Surrogate-model predictions

[estimated r2SCAN] HfO2 in P21/c, interstitial Cd carrying total charge +2, monoclinic: kinetic barrier to long-range diffusion = 2.56 eV
[ML-predicted HSE06] anatase TiO2, Al substituting for Ti adjacent to P occupying one O site (remark: shallow levels aren't counted): depth of the +2/-2 level below the CBM = 0.78 eV
[ML-estimated HSE06] α-SnO, 1NN complex of a vacancy on the Sn sublattice with the Li_Sn substitutional defect: energy lowering upon pairing, Li_Sn(-1) + v_Sn(-2) + h⁺ → Li_Sn–v_Sn(-2) = 0.12 eV
[estimated HSE06] BN in F-43m, Cl on the N sublattice in the first coordination shell of H at an interstitial site: pair binding energy at total charge +1 = 2.98 eV
[surrogate HSE06] diamond-cubic Ge, interstitial Cu next to a K interstitial: complex binding energy with E_F at the conduction band's bottom = 0.02 eV
[estimated HSE06] rutile SnO2 in P42/mnm, one Sb atom in place of a host Sn atom as a nearest neighbour of the As-on-O substitution: charge-neutral pair binding energy = 1.37 eV
[surrogate HSE06] zircon, ZrSiO4, La on Si's site next to O on Zr's site: binding energy (positive if they attract) (La_Si(-1) + O_Zr(+1) → La_Si–O_Zr(0)) = 2.31 eV
[ML-estimated r2SCAN] Y2O3 in Ia-3, Te migration by the vacancy mechanism, bixbyite, on O's site, paired with a vacancy of O, charge +2: hopping barrier for long-range diffusion = 2.4 eV